Y₆O (#166), H interstitial, growth conditions giving the lowest defect formation energy by ML-r2SCAN with HSE06 band edges (remark: further charges may be stable) → formation energy at the VBM for charge state +1 -0.08 eV
wurtzite-stannite Cu₂CdSiSe₄, Mg-for-Cu substitution, growth conditions giving the lowest defect formation energy by ML-r2SCAN with HSE06 band edges (remark: further charges may be stable) → formation energy at the VBM for charge state +1 -0.11 eV
Ga4AsN3 (P-43m), Se on N's site, in the growth that favours it most by ML-r2SCAN+rVV10 with HSE06 band edges (remark: further charges may be stable) → formation energy at the VBM for charge state +1 0.64 eV
Ag2Au2OSe3 (C2), Mn on Au's site, in the growth that favours it most by ML-r2SCAN+rVV10 with HSE06 band edges (remark: further charges may be stable) → formation energy at the VBM for charge state +1 0.70 eV